Calculated results with some random noise added

- rhombohedral perovskite lanthanum aluminate, Mg–Si defect pair (MgAl–SiAl): approximate DFT-HSE06 (+/0) level relative to the valence band maximum -0.04 eV
- wurtzite gallium nitride, C–Ge defect pair (CGa–GeGa): approximate DFT-HSE06 (remark: at or just beyond a band edge in HSE06) (+/0) level relative to the valence band maximum 3.25 eV
- zincblende gallium antimonide [F-43m, No. 216], Te–Zn defect pair (TeSb–ZnGa): approximate DFT-HSE06 complex binding energy (energy released on pairing) for neutral defects 1.19 eV
- tetragonal rutile tin dioxide, In incorporated on the Sn sublattice (InSn): approximate DFT-HSE06 (+/0) level relative to the valence band maximum 0.55 eV